Throughout this document, values are a machine-learned model's estimates of what the named functional would produce, not calculations or measurements. Some random noise has been added.

ML-HSE06 neutral complex binding energy for a vacant O site and substitutional H on the O site on neighbouring sites in quartz-type GeO2: 1.8 eV.
In ML-HSE06, the pair binding energy associated with the 1NN complex of interstitial Ti with substitutional Sb on the Sn site in litharge-type SnO (remark: all defects neutral) is 1.4 eV.
ML-HSE06 predicts the defect-pair binding energy (all species neutral, positive for attraction) for P at a site normally held by O as a nearest neighbour of S substituting for O in Al2O3 (R-3c) to be 0.8 eV.
ML-HSE06 pairwise binding energy for bixbyite In2O3 with an interstitial Cl atom sitting right next to a single Si atom replacing O (remark: all defects neutral): 3.85 eV.
This section concerns a single C atom replacing Zn next to an interstitial Fe atom in ZnSe, whose neutral-pair binding energy in ML-HSE06 is 4.0 eV.
[ML-HSE06] The pair binding energy for substitutional Cl on the O site and a vacancy on the O sublattice on neighbouring sites in GeO2 (P42/mnm) (remark: all defects neutral) is about 0.0 eV.
With ML-HSE06, the pair stabilization energy (energy saved by combining two neutral defects into a neutral complex) for a single Li interstitial directly beside an interstitial Fe atom in bixbyite In2O3 is 0.1 eV.
In the ML-HSE06 description of one Pd atom in an interstitial position adjacent to an interstitial Cr atom in wurtzite AlN, the binding energy (neutral pair relative to its separate neutral parts, positive if bound) is 2.33 eV.
ML-HSE06 complex binding energy (sum of the two neutral formation energies minus that of the neutral pair) for a complex of one Br atom in place of a host O atom and substitutional P on the O site at nearest-neighbour separation in polar orthorhombic HfO2: about 3.5 eV.
The pair binding strength (energy by which the neutral pair lies below its separate neutral constituents) obtained with ML-HSE06 for a single S atom replacing O and Te substituting for O side by side in ZnO is about -0.5 eV.
Checked the ML-HSE06 pairing energy (isolated neutral defects minus neutral pair, positive if bound) for monolayer WS2 containing an extra Hf atom on the monolayer and one Te atom in place of a host S atom as nearest neighbours and got -0.9 eV.
With the ML-HSE06 functional, the defect-pair binding energy for the Ca monovacancy next to Pd at a site normally held by Ca in fluorite CaF2 (remark: all defects neutral) works out to about 5.8 eV.
Our ML-HSE06 estimate of the neutral-pair binding energy for TiO2 (I41/amd) containing vanadium substituting for Ti and Bi occupying one O site as nearest neighbours is 2.1 eV.
The short answer is that the ML-HSE06 binding energy for a complex of the Ti-on-Ge substitution and an extra Hf atom between lattice sites at nearest-neighbour separation in GeO2 (P3121) (remark: all defects neutral) is 0.5 eV.
